Surrogate-model predictions

According to ML-predicted r²SCAN+rVV10, P63/mmc Mg(0001) on Fm-3m Co(100) has a work of separation of 2.71 J m-2.
At the ML-predicted r²SCAN+rVV10 level, P63/mmc Zr2InN(0001) on Fm-3m TbAs(100) shows a work of separation of 2.63 J m-2.
At the ML-predicted r²SCAN+rVV10 level, P6222 niobium digermanide (10-10) with a Pnma palladium monogermanide (111) overlayer shows a work of separation of 2.56 J m-2.
At the ML-predicted r²SCAN+rVV10 level, P42/mnm zinc antimonate (100) with an Im-3m iron(100) overlayer (remark: this method failed a lab check: work of separation) shows a work of separation of 2.7 J m-2.
According to ML-predicted r²SCAN+rVV10, Pnma titanium monosilicide (001) with a Pm-3m lanthanum tristannide (100) overlayer has a work of separation of 1.88 J m-2.
At the ML-predicted r²SCAN+rVV10 level, a calcium(111)/barium tungstate (101) stack (remark: this method failed a lab check: a work of adhesion's change between two substrates) shows a work of separation of 0.77 J m-2.
At the ML-predicted r²SCAN+rVV10 level, Fm-3m lithium iodide (111) with an Im-3m niobium(110) overlayer (remark: this method failed a lab check: work of separation) shows a work of separation of 0.59 J m-2.
At the ML-predicted r²SCAN+rVV10 level, Pnma GeSe(001) on F-43m AlP(110) shows a work of separation of 0.74 J m-2.